ML estimates for possibly hypothetical materials (not calculations):

Compound	Symmetry	Method	Conduction-band effective mass [m₀]
LaSmSiO5	C2/c	ML-r2SCAN+rVV10	1.53
AgZrO6	P-1	ML-DFT-r2SCAN	3.3
Na3Ag3GeI8	Cmcm	ML-r2SCAN+rVV10	0.47
K6La3Y3U2S16	P-1	ML-r2SCAN+rVV10	9.6
TlAgMg2F6	Fm-3m	ML-DFT-r2SCAN	0.71
Rb2NaInAs2	Ibam	ML-r2SCAN+rVV10	0.154
Sr4AlON3	Pbca	ML-DFT-r2SCAN	0.37
NaCa2CdCl7	Cm	ML-r2SCAN+rVV10	0.61
BiSc11W12O48	C2	ML-r2SCAN+U	4.7
H8C8IClO4	Imm2	ML-r2SCAN+rVV10	4.9
LaTa3O9	P21/m	ML-DFT-r2SCAN	1.02
CsKCdF4	I4mm	ML-DFT-r2SCAN	0.53
Sr3AlSb3	Pnma	ML-r2SCAN+rVV10	0.37
C26H28CoN4O12	P-1	ML-r2SCAN+rVV10	7.4
C24H12F8I2N6O2	P-1	ML-r2SCAN+rVV10	6.2
Ra3MgCd2F12	Cmc21	ML-DFT-r2SCAN	0.56
Rb2Al2SeS3	P-3m1	ML-r2SCAN+rVV10	0.37
C12H12Cl4As2Po	P-1	ML-r2SCAN+rVV10	2.50
CdAu2O4	I41/amd	ML-r2SCAN+U	0.99
BeTa2Sb2O9	C2/c	ML-DFT-r2SCAN	1.51
C9H5BrO2	P21	ML-r2SCAN+rVV10	5.7
K2ThCl6	P21/c	ML-r2SCAN+rVV10	30
K2Y2Mg3Zn2Se9	P2/m	ML-r2SCAN+rVV10	0.50
ZrGeO3	R-3	ML-r2SCAN+rVV10	1.46
lutetium hafnate (Lu2Hf2O7)	C2/m	ML-DFT-r2SCAN	0.47
Al7Y6Cl31	R3	ML-DFT-r2SCAN	7.5
NaLaHfMg3Al6O16	P-1	ML-DFT-r2SCAN	0.48
Fr2In2As2O	C2/m	ML-r2SCAN+rVV10	0.188
Ag2Zn5As4	Cmcm	ML-DFT-r2SCAN	0.142
Cs3KI4	P2/c	ML-r2SCAN+rVV10	0.36
K2CdAu4S4	Ibam	ML-DFT-r2SCAN	0.46
Rb4NaBr5	I4	ML-r2SCAN+rVV10	0.38